However they are worded, all statements below give machine-learned estimates of the named method's results, not calculations or measurements. Some random noise has been added.

System: Sb occupying one O site and a single Mg atom replacing Si in adjacent positions in the SiO2 lattice; functional: ML-HSE06; defect binding energy (pair and separate parts all uncharged, positive means bound): 5.68 eV.
Result for HfO2 (Pca21) containing an extra Au atom between lattice sites and the Hf_i defect as nearest neighbours, ML-HSE06 level, association energy (energy released on pairing, with all species neutral): 3.5 eV.
At the ML-HSE06 level, the defect binding energy (pair and separate parts all uncharged, positive means bound) for an extra Ru atom between lattice sites directly beside one F atom in an interstitial position in SiGe, ordered as zinc blende (the real alloy is random) is 0.9 eV.
For reference, the ML-r2SCAN interface segregation energy for an extra Cr atom between lattice sites in the interfacial region of Re/Si(111) (remark: an idealized interface) is about -2.57 eV.
Going by ML-HSE06, the binding energy (neutral pair relative to its separate neutral parts, positive if bound) for Sb occupying one Mo site paired with an extra H atom between lattice sites at nearest-neighbour distance in bulk 2H-MoS2 should be 1.3 eV.
The neutral-state binding energy obtained with ML-HSE06 for the centre in zircon, ZrSiO4 resulting from the capture of the Ag_i defect by a vacancy left by a missing Si atom is about 9.1 eV.
